Task: estimate the ML-r2SCAN+rVV10 with HSE06 band edges result for a Sb_Ge center in GeS2 (space group P21/c, No. 14) (Δμ at the growth limit of lowest defect ΔHf) (remark: further charges may be stable).
Answer: defect formation energy at mid-gap 1.2 eV

Q: What does an ML model of the study of a defect (r2SCAN, against HSE06's band edges) give for a H_i center in ordered Sr0.75Ca0.25O (space group Pm-3m, No. 221) (remark: further charges may be stable)?
A: The E_f(defect) at EF = (EV + EC)/2 for the most favorable chemical potentials is 1.1 eV.